Estimated by a model fitted to DFT

With surrogate HSE06, we obtain for a complex of calcium replacing aluminum and iron in an interstitial position in α-alumina a binding energy Eb (neutral pair from neutral constituents, positive = bound) of 4.74 eV.
With ML-r2SCAN, we obtain for diffusion of the N(O)-V(O) complex in wurtzite zinc oxide (triply positive) a migration barrier of 1.43 eV.